Estimates for ideal, clean interfaces

Within ML-r²SCAN+rVV10, the Rh(110)/La$_{2}$Zr$_{2}$O$_{7}$(110) interface (remark: this method failed a lab check: work of separation) is found to have a W$_{sep}$ of 1.34 J m⁻².
Within ML-r²SCAN+rVV10, the ScS(100)/TbZn(110) interface is found to have a W$_{sep}$ of 1.45 J m⁻².
Within ML-r²SCAN+rVV10, the SrGa$_{4}$(112)/SnF$_{4}$(001) interface (remark: this method failed a lab check: work of separation) is found to have a W$_{sep}$ of 1.06 J m⁻².
Within ML-r²SCAN+rVV10, the MoSe$_{2}$(0001)/CaCd$_{2}$As$_{2}$(0001) interface is found to have a W$_{sep}$ of 0.43 J m⁻².
I4/mmm TiAl3(112) on Pnma Sr2Ge(001) was studied in ML-r²SCAN+rVV10 (remark: this method failed a lab check: work of separation), where its W$_{sep}$ equals 1.35 J m⁻².
Within ML-r²SCAN+rVV10, P63/mmc Co(10-11) on P63/mmc WB2(10-12) is found to have a W$_{sep}$ of 4 J m⁻².
the Cu$_{2}$SnTe$_{3}$(010)/FeNi(100) interface was studied in ML-r²SCAN+rVV10, where its W$_{sep}$ equals 2.16 J m⁻².
Within ML-r²SCAN+rVV10, the TaC(100)/IrAs$_{3}$(110) interface (remark: this method failed a lab check: work of separation) is found to have a W$_{sep}$ of 1.73 J m⁻².
Within ML-r²SCAN+rVV10, the ZrS$_{3}$(001)/Cu$_{2}$O(110) interface is found to have a W$_{sep}$ of 0.83 J m⁻².
Within ML-r²SCAN+rVV10, Pa-3 PtP2(110) on Fm-3m SrF2(110) is found to have a W$_{sep}$ of 0.55 J m⁻².
Within ML-r²SCAN+rVV10, the TaN(10$\bar{1}$0) [P$\bar{6}$m2]/Li$_{2}$Te(110) interface (remark: this method failed a lab check: work of separation) is found to have a W$_{sep}$ of 0.45 J m⁻².
Within ML-r²SCAN+rVV10, the Ru(10$\bar{1}$0)/Ir$_{2}$Si(100) interface is found to have a W$_{sep}$ of 5.08 J m⁻².
the TaMoN(001)/NdMg$_{2}$(100) interface was studied in ML-r²SCAN+rVV10, where its W$_{sep}$ equals 1.88 J m⁻².
Within ML-r²SCAN+rVV10, Nb(110) on α-MoB-type MoB(112) (remark: this method has passed no lab check, and failed one on pairs that react) is found to have a W$_{sep}$ of 4.77 J m⁻².
Within ML-r²SCAN+rVV10, Cmcm VB(010) on I41/amd WB(112) is found to have a W$_{sep}$ of 5.13 J m⁻².
Within ML-r²SCAN+rVV10, Pt$_{3}$Sn(111) on rock salt-type SrO(110) (remark: this method failed a lab check: a work of adhesion's change between two substrates) is found to have a W$_{sep}$ of 1.61 J m⁻².
Ca(111) on PdCoO2(01−12) (delafossite structure) was studied in ML-r²SCAN+rVV10 (remark: this method has passed no lab check, and failed one on pairs that react), where its W$_{sep}$ equals 2.64 J m⁻².
Within ML-r²SCAN+rVV10, Ce(111) on Re-terminated rhenium diboride-type ReB$_{2}$(0001) (remark: this method has passed no lab check, and failed one on pairs that react) is found to have a W$_{sep}$ of 3.95 J m⁻².
Within ML-r²SCAN+rVV10, P6/mmm ZrB2(0001) on P63/mmc YSF(0001) (remark: this method failed a lab check: work of separation) is found to have a W$_{sep}$ of 1.43 J m⁻².
the TaIr$_{3}$(100)/NiB(111) interface was studied in ML-r²SCAN+rVV10, where its W$_{sep}$ equals 5.05 J m⁻².
Al(111) on rock salt-type KBr(001) was studied in ML-r²SCAN+rVV10 (remark: this method failed a lab check: a work of adhesion's change between two substrates), where its W$_{sep}$ equals 0.28 J m⁻².
Within ML-r²SCAN+rVV10, Fm-3m Ni(111) on I4/m Zr5Te4(110) is found to have a W$_{sep}$ of 2.16 J m⁻².
the Mo$_{5}$Si$_{3}$(110)/Sb(01$\bar{1}$5) interface was studied in ML-r²SCAN+rVV10, where its W$_{sep}$ equals 2.27 J m⁻².
the Ag(100)/Ag$_{2}$BaS$_{2}$(0001) interface was studied in ML-r²SCAN+rVV10 (remark: this method failed a lab check: work of separation), where its W$_{sep}$ equals 1.15 J m⁻².